Estimates from a network trained on simulations:

[ML-r2SCAN with HSE06's shift] glassy Sb₁₅Te₄₈Se₃₇ (remark: a learned potential made the glass; this method failed a lab check): estimated optical gap E_opt from Tauc extrapolation = 0.7 eV
[ML-r2SCAN with HSE06's shift] amorphous La45Zr35Hf20 oxide (remark: a learned potential made the glass; this method failed a lab check): estimated optical gap E_opt from Tauc extrapolation = 5.3 eV
[ML-r2SCAN with HSE06's shift] glassy (TeO₂)₀.₇₅(La₂O₃)₀.₂₅ (remark: a learned potential made the glass; this method failed a lab check): estimated optical gap E_opt from Tauc extrapolation = 3.8 eV
[ML-r2SCAN with HSE06's shift] glassy Ni₅₈Si₁₇Sb₂₅ (remark: a learned potential made the glass; this method failed a lab check): estimated optical gap E_opt from Tauc extrapolation = 2.4 eV